Crystal  Space group  Method  ωp [eV]
rhenium silicide Re3Si4  Pnma  ML-r²SCAN  2.4
CrSbS2  P21/m  ML-r²SCAN  4.1
La-Pt-In compound La2Pt2In  P4/mbm  ML-r²SCAN  3.8
Ti4Ge2N3  Cm  ML-r²SCAN  3.7
La3YSb4Te4  Pmm2  ML-r²SCAN+rVV10  4.0
Zn-Ti-Ir compound Zn3TiIr12  P4/mmm  ML-r²SCAN  5.0
Y-Zn-Ir-Sn compound Y2ZnIr4Sn3  P-4m2  ML-r²SCAN  3.7
YAlSn  Pnma  ML-r²SCAN  2.6
Hf-Zr-Sc-Rh compound Hf2ZrScRh2  I4mm  ML-r²SCAN  3.9
Co-Ir-Pt compound CoIr2Pt  Ama2  ML-r²SCAN  4.4
LiCu3Sb2Au2Se8  P4/mmm  ML-r²SCAN  2.8
Sc10Co5Ir11Ru3W3  Pm  ML-r²SCAN  2.3